Estimated by a model fitted to DFT

surrogate HSE06 run on InGaZnO4 (space group P2/m), F replacing an O atom paired with an extra, interstitial Fe atom, an ordered alloy finished: binding energy for E_F pinned at the conduction band's bottom = 0.21 eV
ML-predicted HSE06 run on β-Ga2O3 (space group C2/m), one Re atom in place of a host Ga atom immediately neighbouring an interstitial N atom finished: neutral binding energy = 1.92 eV